Properties predicted by machine learning for possibly hypothetical materials:

Zr2ON2 (P21, No. 4) by ML-r2SCAN, quasi-harmonic to first order → average linear CTE at 300 K (r2SCAN) 6.3 10⁻⁶/K
LaGa3As4 (Cm) by ML-DFT-r2SCAN → orientation-averaged linear expansion coefficient α(300 K) 8.8 10⁻⁶/K
AlO2 (Pbcn, No. 60) by ML-r2SCAN, quasi-harmonic to first order → average linear CTE at 300 K (r2SCAN) 4.7 10⁻⁶/K
Os2Be2AlSiH (P1, No. 1) by ML-r2SCAN, quasi-harmonic to first order → average linear CTE at 300 K (r2SCAN) 6.6 10⁻⁶/K
Nb3SeS3 (P63/m, No. 176) by ML-r2SCAN+rVV10, quasi-harmonic to first order → average linear CTE at 300 K (r2SCAN) 8.1 10⁻⁶/K
Li2Pt5Al (P42/mcm) by ML-r2SCAN, quasi-harmonic to first order → average linear CTE at 300 K (r2SCAN) 11.9 10⁻⁶/K
Ca6Ni6P17 (I-43m, No. 217) by ML-r2SCAN, quasi-harmonic to first order → average linear CTE at 300 K (r2SCAN) 9.3 10⁻⁶/K
manganese titanate-II by ML-r2SCAN, quasi-harmonic to first order → average linear CTE at 300 K (r2SCAN) 8.0 10⁻⁶/K
MnCo6Ni5 (Cmmm, No. 65) by ML-r2SCAN, quasi-harmonic to first order → average linear CTE at 300 K (r2SCAN) 11.5 10⁻⁶/K
Ti3In5N5 (R3m) by ML-DFT-r2SCAN → orientation-averaged linear expansion coefficient α(300 K) 12.2 10⁻⁶/K
C15H7NO3 (P21, No. 4) by ML-DFT-r2SCAN → orientation-averaged linear expansion coefficient α(300 K) 18.4 10⁻⁶/K
Th2Pt2As (C2/c) by ML-r2SCAN, quasi-harmonic to first order → average linear CTE at 300 K (r2SCAN) 9.5 10⁻⁶/K
Sr4Sb2O9 (P-3c1, No. 165) by ML-r2SCAN, quasi-harmonic to first order → average linear CTE at 300 K (r2SCAN) 8.0 10⁻⁶/K
Y3AlO (Pm-3m, No. 221) by ML-r2SCAN+rVV10, quasi-harmonic to first order → average linear CTE at 300 K (r2SCAN) 10.2 10⁻⁶/K
SiTeS (R-3, No. 148) by ML-r2SCAN+rVV10 → orientation-averaged linear expansion coefficient α(300 K) 18.5 10⁻⁶/K
ZrIrSb (F-43m) by ML-r2SCAN, quasi-harmonic to first order → average linear CTE at 300 K (r2SCAN) 6.8 10⁻⁶/K